1. Al4Ga3AgTl2O12 (P1): ML-r2SCAN isotope-pure κph at room temperature, averaged over directions (BTE, r2SCAN) 1.17 W/mK
2. Al2Ca6LiN9 (P21), 300 K: ML-r2SCAN monoisotopic lattice thermal conductivity 4.2 W/mK
3. Ca3PoAl2O5Te (P-1), temperature: 300: ML-r2SCAN isotope-pure κph at room temperature, averaged over directions (BTE, r2SCAN) 2.61 W/mK
4. CsBSe2 (C2/c), temperature: 300: ML-r²SCAN+rVV10 isotope-pure κph at room temperature, averaged over directions (BTE, r2SCAN) 0.79 W/mK
5. AgHfNaTe3 (C2/c): ML-r²SCAN+rVV10 isotope-pure κph at room temperature, averaged over directions (BTE, r2SCAN) 0.77 W/mK
6. ScZnLiGeP2S2 (P-421m): ML-r2SCAN isotope-pure κph at room temperature, averaged over directions (BTE, r2SCAN) 9.9 W/mK
7. FeTeCl (Pnnm), 300 K: ML-r²SCAN+rVV10 monoisotopic lattice thermal conductivity 3.7 W/mK
8. Sr2InAl3O8 (P1), at 300 K: ML-r2SCAN monoisotopic lattice thermal conductivity 2.20 W/mK
9. Cd3BO7P (Pna21), 300 K: ML-r²SCAN+U monoisotopic lattice thermal conductivity 1.38 W/mK
10. GeTe (C2/m): ML-r²SCAN+D4 isotope-pure κph at room temperature, averaged over directions (BTE, r2SCAN) 3.06 W/mK
11. NiOF3 (P-1), at 300 K: ML-r²SCAN+U monoisotopic lattice thermal conductivity 2.36 W/mK
12. Na2MgSnS4 (I-4): ML-r2SCAN isotope-pure κph at room temperature, averaged over directions (BTE, r2SCAN) 1.90 W/mK
13. LiScC2O6 (C2/m): ML-r2SCAN isotope-pure κph at room temperature, averaged over directions (BTE, r2SCAN) 3.3 W/mK
14. Fe2Sr2O5 (C2/c), temperature: 300: ML-r2SCAN isotope-pure κph at room temperature, averaged over directions (BTE, r2SCAN) 2.12 W/mK
15. Al2MgBaSi2N6 (P1), 300 K: ML-r2SCAN monoisotopic lattice thermal conductivity 16.4 W/mK
16. HoTlTe2 (R-3m): ML-r2SCAN isotope-pure κph at room temperature, averaged over directions (BTE, r2SCAN) 1.12 W/mK
17. MgN2 (I4122), 300 K: ML-r2SCAN monoisotopic lattice thermal conductivity 20.6 W/mK
18. CuAcSe2 (P21/c): ML-r²SCAN+rVV10 isotope-pure κph at room temperature, averaged over directions (BTE, r2SCAN) 1.06 W/mK
19. BaSr3Te8Mo8O44 (P-1), at 300 K: ML-r2SCAN monoisotopic lattice thermal conductivity 1.13 W/mK
20. YI3 (R-3), at 300 K: ML-r²SCAN+rVV10 monoisotopic lattice thermal conductivity 0.78 W/mK
21. MgBr2 (P-3m1): ML-r²SCAN+rVV10 isotope-pure κph at room temperature, averaged over directions (BTE, r2SCAN) 4.8 W/mK
22. LaOF (P4/nmm), at 300 K: ML-r2SCAN monoisotopic lattice thermal conductivity 7.0 W/mK
23. PbCa2SrSe4 (P2/m): ML-r2SCAN isotope-pure κph at room temperature, averaged over directions (BTE, r2SCAN) 2.66 W/mK
24. ordered ZrSn0.5Ge0.5Se3S (Cmc21), 300 K: ML-r²SCAN+rVV10 monoisotopic lattice thermal conductivity 4.8 W/mK